A machine-learned model estimated all of the following values to approximate the stated functional; they are not calculations or measurements. Some random noise has been added.

ML-predicted r2SCAN predicts the segregation energy (dopant energy at the best interface site minus that inside the semiconductor) for substitutional C at the plane of contact between Au and Si(111) (remark: an idealized interface) to be about -0.46 eV.
Within the ML-predicted r2SCAN approximation, the dopant segregation energy (best interface site relative to the semiconductor interior, negative if the interface is preferred) for Pt at an interstitial site at the Si(111) face beneath a layer of LaGe (relaxed from COD 7222537) (remark: an idealized interface) takes the value -2.19 eV.
Evaluating the segregation energy (dopant energy at the best interface site minus that inside the semiconductor) for Mg substituting for Si at the interface that Si(001) forms with TaC (remark: an idealized interface) with ML-predicted r2SCAN gives -3.24 eV.
Our ML-predicted r2SCAN estimate of the segregation energy for Se substituting for Si at the buried interface of NbGe2-covered Si(110) (remark: an idealized interface) is -2.6 eV.
ML-predicted r2SCAN predicts the segregation energy (negative when the best interface site is more stable than a site inside the semiconductor) for Na (bcc) on Si(001) with an extra Zn atom between lattice sites at the interface (remark: an idealized interface) to be -2.0 eV.
For Y on SiGe(001) with Zn at a site normally held by Si at the interface (remark: an idealized interface), we find the ML-predicted r2SCAN segregation energy (negative when the best interface site is more stable than a site inside the semiconductor) to be -1.7 eV.
According to ML-predicted r2SCAN, the best-site segregation energy (interface minus semiconductor interior) for an extra Sc atom between lattice sites at the interface between LuSi and SiGe(001) (remark: an idealized interface) equals about -1.4 eV.
Our ML-predicted r2SCAN estimate of the best-site segregation energy for interstitial vanadium located at the Ge(001)/Hf2Si boundary (remark: an idealized interface) is about -3.0 eV.
In the case of an interface between ZrGe and SiGe(110) containing a single C atom replacing Si (remark: an idealized interface), the interfacial segregation energy from ML-predicted r2SCAN is about -1.1 eV.
Note that the ML-predicted r2SCAN segregation energy (dopant energy at the best interface site minus that inside the semiconductor) for one Co atom in an interstitial position at the interface that Ge(001) forms with Re (hcp) (remark: an idealized interface) is about -2.53 eV.
